Learned estimates of DFT results for real and hypothetical materials (not calculations).

According to ML-r2SCAN, In8IrPt3Sr4 (I-4) has a mean linear thermal expansion at 300 K of 13.6 ppm/K. At the ML-r2SCAN level, Pd9ZnZr2 (P4/mmm) shows a plasma frequency of 3.63 eV. At the ML-r2SCAN level, the germanium–iridium anti-site defect pair in GeIrY (P6_3/mmc) (charge: 0) shows an energy to exchange two nearby atoms of 1.36 eV. According to ML-RPBE, the (001) surface of CaORu (P4/nmm) has an adsorption energy of N by RPBE of 1.67 eV.